Estimates, from a fitted model

# ML-estimated volume per atom [Å³]; ML-estimated highest optical phonon frequency [cm^-1]; ML-estimated rigidity [GPa]; ML-estimated Young modulus [GPa]
MgSi2AgF11 is 12.85 896 19.1 48.1
RbIn2Cu3Se5 [No. 63] is 24.6 241 17.5 46.0
Pr2Se0.8S0.2O2 is 19.41 447 52 132
Mg0.51Fe0.49Sb2O4F0.31 is 14.91 769 29.1 73
FeH6N2Tb2O4 [No. 15] is 9.20 3105 36.4 92
La4C2Br5 is 27.8 578 16.1 42.2
C6H9Cr2O6N2Br is 11.65 3146 10.9 26.8
Li2CaFe(PO4)2 is 11.07 1163 43.6 107
Au5C6O11Br3H8S2 is 14.70 2926 7.4 19.0
Se6EuF8 is 19.46 526 10.7 27.6
Ag3GePSeO8 is 13.13 1028 23.5 62
NaLu2OsO6 is 12.02 761 63 162
AgFeAs is 15.91 247 32.5 88
MnH3ONCl is 11.70 2970 16.1 40.1
Ba3Ti1.7Si0.3O7 is 16.33 919 38.7 101
GdPdSi is 19.00 313 51 132
Ho0.9Er0.1TiSi is 20.1 322 54 138
Sn2Au2Cl3F15 is 16.84 705 9.1 23.2
Sr2BHN2 is 16.26 2663 25.9 66
Ba2ClOF is 23.4 423 20.9 55
LuCr3Pb2H8 is 11.10 1532 33.8 84
RbHoAs4O12 is 14.89 976 30.2 75
Cs3Tl20In14 is 30.0 122 7.6 20.3
ZrO1.9S0.1 is 11.86 724 86 225